# Estimates from a network trained on simulations

formula	space group	system	method	remark	result
Y3B2Rh9O4 (201) surface	Cm	-	ML-r2SCAN meta-GGA	-	work function φ 4.14 eV
Fr2Ag3Cu3Ge8Si6S24	R3	-	ML-r2SCAN+rVV10	-	shear elastic modulus 17.2 GPa
Sb2Te2S	R-3m	Cr on Sb's site	ML-r2SCAN+rVV10 with HSE06 band edges	further charges may be stable	(0/1-) defect level above the top of the valence band 0.26 eV
Ca3Al2N4	C2/c	C on N's site	ML-HSE06 hybrid DFT	further charges may be stable	(0/1-) defect level above the top of the valence band 1.42 eV